crystal & symmetry & functional & electron effective mass [electron masses] \\
\hline
Rb3Co(O2)4 & I-42m & ML-DFT (r2SCAN) & 10 \\
Ba10RuO11 & #167 & ML-DFT (r2SCAN) & 1.4 \\
Rb2Tl2P2S6 & #12 & ML-r2SCAN+rVV10 & 0.6 \\
BiCu3O4 & #33 & ML-r2SCAN+rVV10 & 4 \\
Y9Cu2AgO18 & Ia-3 & ML-DFT (r2SCAN) & 5 \\
Cd2HfTiO6 & P21/c & ML-DFT (r2SCAN) & 0.6 \\
BaTeS3 & #62 & ML-r2SCAN+rVV10 & 0.9 \\
LaYSc2O6 & #1 & ML-r2SCAN+U & 2.3 \\
Sr3WO6 & R-3c & ML-DFT (r2SCAN) & 1.6 \\
Rb15H22C21NF10 & I4mm & ML-r2SCAN+rVV10 & 1.3 \\
sodium magnesium phosphate & #82 & ML-DFT (r2SCAN) & 0.5 \\
tantalum oxytrifluoride & #71 & ML-r2SCAN+rVV10 & 0.7 \\
lithium ammonium monofluorophosphate & #14 & ML-r2SCAN+rVV10 & 0.6 \\
RaCd3In2O7 & #186 & ML-DFT (r2SCAN) & 0.19 \\
MgZnSe2 & #31 & ML-DFT (r2SCAN) & 0.18 \\
Ca2MnGeTe4 & #10 & ML-r2SCAN+rVV10 & 0.4 \\
SrYCuTeSe2 & #63 & ML-r2SCAN+rVV10 & 0.7 \\
Tl2Sc2SnS6 & C2/m & ML-r2SCAN+rVV10 & 0.7 \\
CaSCl & C2/m & ML-r2SCAN+rVV10 & 1.3 \\
Be2NbAs3 & #36 & ML-DFT (r2SCAN) & 0.6 \\
C6H24I2N4O2 & P21/c & ML-r2SCAN+rVV10 & 1.1 \\
Cs2RbPa3Te3O6 & P-1 & ML-r2SCAN+rVV10 & 12 \\
Tl2UBr4Cl2 & #12 & ML-r2SCAN+U & 12 \\
K3TlCr2O8 & #164 & ML-DFT (r2SCAN) & 4 \\